Throughout this document, values are a machine-learned model's estimates of what the named functional would produce, not calculations or measurements. Some random noise has been added.

Surrogate r²SCAN puts the work of separation after relaxation for VC(110) coated with RuAl(110), with 0.83 ML of H at the boundary (remark: not checked against measurements) at about 2.1 J/m².
The relaxed film-substrate work of separation for Fe(110) on Pd-terminated PdCoO₂(0001) with Mn at an areal density of 13.1 nm^-2 where the two meet (remark: this method has passed no lab check, and failed one on pairs that react), according to surrogate r²SCAN+rVV10, is 5.7 J/m².
Question: For the (Ta_{i}–Sb_{O}) defect complex in Si2N2O (disilicon dinitride oxide) (No. 36), what is the binding energy (positive if they attract) (between neutral defects) in surrogate HSE? Answer: 4.51 eV.
Using surrogate r²SCAN, we find that the relaxed separation energy per unit area for Al(001) on ReB₂(101̄0) with an amount of O equivalent to 3/4 ML where the two meet (remark: not checked against measurements) is 1.7 J/m².
Here the relaxed separation work (lower of the values for leaving the impurity on the film or on the substrate) for the V(110)/Ti₅Si₃(101̄0) boundary decorated with Si at 0.67 monolayer coverage (remark: not checked against measurements) is given by surrogate r²SCAN as about 2.7 J/m².
Note on one Ag atom in an interstitial position at the plane of contact between Ca and SiGe(110) (remark: an idealized interface): interface segregation energy (lowest-energy interface site minus semiconductor bulk site) with surrogate r²SCAN is -2.5 eV.
